# Estimates from a network trained on simulations for possibly hypothetical materials (not simulated directly)

[ML-r2SCAN] NaLiYF5 (P21/c): ε_s = 7
[ML-r2SCAN and r2SCAN+rVV10] trigonal AsCl10CsSr2 (P3): ε_s = 7
[ML-r2SCAN] triclinic CsGa6RbS10 (P-1): ε_s = 9
[ML-PBEsol+U] triclinic AsNi2PS6 (P-1): ε_s = 12
[ML-r2SCAN] Ba4Si2As2S13 (P1): ε_s = 11
[ML-r2SCAN and HSE06] Bi2(SO4)3 (R-3c): ε_s = 14
[ML-r2SCAN+U and HSE06] monoclinic Al2F8Sn (C2/m): ε_s = 17
[ML-r2SCAN and r2SCAN+rVV10] triclinic Ag3As3S4Se2 (P-1): ε_s = 12
[ML-r2SCAN] K3Y2Nb3TeO16 (R3): ε_s = 17
[ML-r2SCAN] monoclinic K2O4P (P2_1/c): ε_s = 6.1
[ML-r2SCAN] rhombohedral AuF3 (R-3c): ε_s = 12
[ML-r2SCAN and r2SCAN+rVV10] triclinic Cl2I (P1): ε_s = 9
[ML-r2SCAN and r2SCAN+rVV10] K4Re2OCl10 (I4/mmm): ε_s = 6.4
[ML-r2SCAN] orthorhombic BiGeO8YZn2 (Pnma): ε_s = 15
[ML-HSEsol] In5Al3As8 (P-4): ε_s = 12
[ML-r2SCAN+U and HSE06] cubic MoO6SnTa (P-43n): ε_s = 21